Surrogate-model predictions

Formula & Functional & Remark & Result \\
\hline
Rh (111)/Si-terminated CoSi (111) interface & estimated r2SCAN+rVV10 & this method has passed no lab check, and failed one on pairs that react & separation work 4.3 J/m2 \\
film of Zr (0001) (P6₃/mmc) on BaSnO₃ (100) (Pm3̄m) & estimated r2SCAN+rVV10 & this method failed a lab check: work of separation & ideal work of separation (W_sep) 4.2 J/m2 \\
film of TaNi₃ (010) (Pmmn) on BaS₃ (100) (P4̄2₁m) & estimated r2SCAN+rVV10 & this method failed a lab check: work of separation & ideal work of separation (W_sep) 3.2 J/m2 \\
film of PtGe (101) (Pnma) on TiS₂ (0001) (P3̄m1) & estimated r2SCAN+rVV10 & this method failed a lab check: work of separation & ideal work of separation (W_sep) 0.8 J/m2 \\
Fm-3m NbN(100) on R-3m BaGeF6(11-20) & estimated r2SCAN+rVV10 & this method failed a lab check: work of separation & ideal work of separation (W_sep) 1.1 J/m2 \\
film of NdMg₂ (111) (Fd3̄m) on Na (110) (Im3̄m) & estimated r2SCAN+rVV10 & - & ideal work of separation (W_sep) 0.9 J/m2 \\
film of TiTc (111) (Pm3̄m) on GeO₂ (101) (P4₂/mnm) & estimated r2SCAN+rVV10 & this method failed a lab check: work of separation & ideal work of separation (W_sep) 3.7 J/m2 \\
film of Si (100) (Fd3̄m) on Ba₃TiS₅ (001) (I4/mcm) & estimated r2SCAN+rVV10 & - & ideal work of separation (W_sep) 1.1 J/m2 \\
P63/mmc PdTe(10-10) on Pm-3m RbGeI3(110) & estimated r2SCAN+rVV10 & this method failed a lab check: work of separation & ideal work of separation (W_sep) 0.3 J/m2 \\
film of Na₃Sb (101̄0) (P6₃/mmc) on 6H SiC (0001)B & estimated r2SCAN+rVV10 & - & ideal work of separation (W_sep) 1.5 J/m2 \\
P-3m1 Sm2O2S(0001) on R-3 CrI3(0001) & estimated r2SCAN+rVV10 & - & ideal work of separation (W_sep) 0.3 J/m2 \\
film of Ti₉Se₂ (010) (Pbam) on OsP₂ (010) (Pnnm) & estimated r2SCAN+rVV10 & this method failed a lab check: work of separation & ideal work of separation (W_sep) 2.5 J/m2 \\
film of CaCN₂ (011̄2) (R3̄m) on Ba₂ZnBi₂ (011) (Ibam) & estimated r2SCAN+rVV10 & - & ideal work of separation (W_sep) 0.4 J/m2 \\
film of Ti₃Ge (110) (I4̄) on PdAs₂ (110) (Pa3̄) & estimated r2SCAN+rVV10 & - & ideal work of separation (W_sep) 2.7 J/m2 \\
Pm-3m NiAl(110) on I4/mmm NbGa3(001) & estimated r2SCAN+rVV10 & - & ideal work of separation (W_sep) 3 J/m2 \\
film of LaSb (100) (Fm3̄m) on MnF₂ (100) (P4₂/mnm) & estimated r2SCAN+rVV10 & this method failed a lab check: work of separation & ideal work of separation (W_sep) 0.9 J/m2 \\
film of Au (111) (Fm3̄m) on PtF₄ (100) (Fdd2) & estimated r2SCAN+rVV10 & this method failed a lab check: work of separation & ideal work of separation (W_sep) 1.1 J/m2 \\
film of HfW₂ (110) (Fd3̄m) on TlErS₂ (0001) (R3̄m) & estimated r2SCAN+rVV10 & this method failed a lab check: work of separation & ideal work of separation (W_sep) 1.5 J/m2 \\
film of NiSi₂ (111) (Fm3̄m) on NdTe (100) (Fm3̄m) & estimated r2SCAN+rVV10 & - & ideal work of separation (W_sep) 1.6 J/m2 \\
film of BaPd (010) (Cmcm) on LiF (100) (Fm3̄m) & estimated r2SCAN+rVV10 & this method failed a lab check: work of separation & ideal work of separation (W_sep) 0.4 J/m2 \\
film of InAs (110) (F4̄3m) on CdS (110) (F4̄3m) & estimated r2SCAN+rVV10 & - & ideal work of separation (W_sep) 1.2 J/m2 \\
film of Hf₃Te₂ (001) (I4/mmm) on CaF₂ (110) (Fm3̄m) & estimated r2SCAN+rVV10 & this method failed a lab check: work of separation & ideal work of separation (W_sep) 0.3 J/m2 \\
film of ScRh₃ (110) (Pm3̄m) on BaAu₂O₄ (112) (I4₁/a) & estimated r2SCAN+rVV10 & this method failed a lab check: work of separation & ideal work of separation (W_sep) 4.2 J/m2 \\
P63/mmc Re(10-10) on Fd-3m TiW(100) [bcc (100)] & estimated r2SCAN+rVV10 & - & ideal work of separation (W_sep) 4.9 J/m2 \\